Machine-learning estimates, not calculations

Q: What does ML-predicted HSE06 give for one Li atom in an interstitial position and the Zn_i defect side by side in wurtzite ZnO (space group P63mc)?
A: The binding energy (positive if they attract) (Fermi level at the valence band's top) is -0.82 eV.

Task: estimate the ML-estimated HSE06 result for a nearest-neighbor pair of a Cu atom at an interstitial site and interstitial Co in diamond cubic Si (space group Fd-3m).
Answer: neutral binding energy 0.64 eV

Q: What does ML-HSE06 give for interstitial Cu next to interstitial F in monoclinic HfO2 (space group P21/c)?
A: The binding energy (positive if they attract) (Fermi level at mid-gap) is 0.64 eV.

Task: estimate the ML-HSE06 result for a sodium interstitial beside interstitial sodium in hexagonal La2O3.
Answer: binding energy of the neutral pair 0.32 eV

Task: estimate the surrogate r2SCAN result for Te migration by the vacancy mechanism in Ge (space group Fd-3m) (diamond-cubic, on Ge's site, paired with a vacancy of Ge, charge +2).
Answer: migration enthalpy 1.39 eV

Q: What does ML-r2SCAN give for Nb_i^-1 in bulk 2H-WSe2?
A: The migration enthalpy is 1.68 eV.

Q: What does estimated HSE06 give for the La_Al-H_i complex in θ-Al2O3 (space group C2/m)?
A: The pair binding energy for a Fermi level at the valence band's top is -0.31 eV.

Task: estimate the ML-HSE06 result for Ag substituting for Ge next to an extra, interstitial F atom in zinc-blende SiGe (an ordered alloy) (remark: shallow levels aren't counted).
Answer: -1/-2 level, VBM-referenced 0.79 eV

Task: estimate the ML-HSE06 result for W(i) with charge +2 in tetragonal SrTiO3.
Answer: hopping barrier for long-range diffusion 1.95 eV

Q: What does ML-HSE06 give for cadmium in place of one indium atom next to zinc in place of one oxygen atom in crystalline InGaZnO4, with Ga and Zn ordered in rows (remark: shallow levels aren't counted)?
A: The ε(+1/0) referenced to the valence band edge is 2.63 eV.

Q: What does estimated r2SCAN give for the Ga interstitial in charge state +3 in GeO2 (rutile)?
A: The migration enthalpy is 0.29 eV.

Q: What does ML-HSE06 give for a complex of substitutional aluminum on the copper sublattice and a P_Cu substitution in cuprite Cu2O?
A: The neutral-state association energy is 0.27 eV.

Task: estimate the surrogate HSE06 result for P on Si's site next to interstitial Cr in 4H-SiC (space group P63mc).
Answer: binding energy (attraction positive) for P_Si(+1) + Cr_i(0) → P_Si–Cr_i(+1) 0.42 eV

Q: What does ML-predicted HSE06 give for Ca at an Al site paired with Sn at an Al site in wurtzite AlN (space group P63mc)?
A: The binding energy evaluated at the conduction band's bottom is -0.23 eV.

Q: What does ML-predicted HSE06 give for H interstitial with charge -1 in anatase TiO2?
A: The migration enthalpy is 0.71 eV.

Q: What does surrogate HSE06 give for the Al_Hf-La_Si complex in hafnon, HfSiO4 (remark: shallow levels aren't counted)?
A: The transition level below conduction band (-1/-2) is 4.94 eV.

Q: What does ML-r2SCAN give for N migration by the vacancy mechanism in ZnS (space group F-43m) (zinc-blende, on S's site, paired with a vacancy of S, charge +1)?
A: The migration barrier is 2.05 eV.

Task: estimate the ML-predicted HSE06 result for a complex of C on the Ga site and interstitial Li in β-Ga2O3 (remark: shallow levels aren't counted).
Answer: CBM-referenced depth of ε(+2/0) 0.27 eV

Task: estimate the estimated HSE06 result for Zn on Zr's site next to interstitial N in monoclinic ZrO2.
Answer: stabilization energy of the pair in Zn_Zr(0) + N_i(+3) → Zn_Zr–N_i(+3) 1.97 eV

Q: What does ML-estimated HSE06 give for Ga in interstitial configuration [+3] in ZnTe (space group F-43m) (zinc-blende)?
A: The long-range migration barrier is 1.1 eV.

Q: What does estimated HSE06 give for the nearest-neighbour configuration of the Al_Cd substitutional defect and the Br-on-Te substitution in zinc-blende CdTe?
A: The binding energy with the Fermi level at the valence band's top is -0.29 eV.

Task: estimate the ML-estimated r2SCAN result for Pd on Pt moving with a neighbouring V_Pt in Pt (fcc).
Answer: migration barrier 1.5 eV

Q: What does ML-predicted DFT-HSE06 give for a complex of the vanadium interstitial and a vacancy on the O sublattice in cubic Sc2O3?
A: The pair binding energy (isolated defects minus complex) for (V_O-vanadium_i)[2+] formed from V_O[+] + vanadium_i[+] is 0.58 eV.

Task: estimate the surrogate HSE06 result for an extra, interstitial lithium atom beside an arsenic atom occupying a silicon site in quartz (SiO2) (space group P3221).
Answer: binding energy (positive if they attract) (between neutral defects) 4.89 eV

Q: What does ML-HSE06 give for Y on In's site next to interstitial H in zinc-blende InP (remark: shallow levels aren't counted)?
A: The transition level for +1/-1 relative to the VBM is 1.31 eV.

Q: What does ML-predicted HSE06 give for a single Hf atom replacing Al paired with Ge substituting for Al at nearest-neighbour distance in rhombohedral perovskite LaAlO3?
A: The energy gain upon Ge_Al(+1) + Hf_Al(+1) → Ge_Al–Hf_Al(+2) is -0.06 eV.

Task: estimate the ML-predicted HSE06 result for As on Ga's site next to Ni on Ga's site in zinc-blende GaAs (space group F-43m) (remark: shallow levels aren't counted).
Answer: charge transition level (+1/0) below the conduction band minimum 0.64 eV

Q: What does estimated HSE06 give for As in interstitial configuration, q = +3 in Si3N4 (β-phase)?
A: The kinetic barrier to long-range diffusion is 0.3 eV.

Q: What does surrogate HSE06 give for indium replacing a hafnium atom next to a scandium atom occupying a hafnium site in HfZrO4 (space group Pc) (an ordered alloy)?
A: The binding energy (attraction positive) for In_Hf(-1) + Sc_Hf(-1) → In_Hf–Sc_Hf(-2) is -0.13 eV.

Q: What does ML-estimated HSE06 give for O-site C with an adjacent O vacancy, q = +2 in garnet Y3Al5O12?
A: The migration barrier is 1.86 eV.

Task: estimate the ML-predicted HSE06 result for C on N's site next to Cd on B's site in cubic BN.
Answer: binding energy for all-neutral constituents 1.47 eV

Q: What does surrogate r2SCAN give for tantalum migration by the vacancy mechanism in ZnSe (space group F-43m) (zinc-blende, on Zn's site, paired with a vacancy of Zn, charge -1)?
A: The hopping barrier for long-range diffusion is 1.65 eV.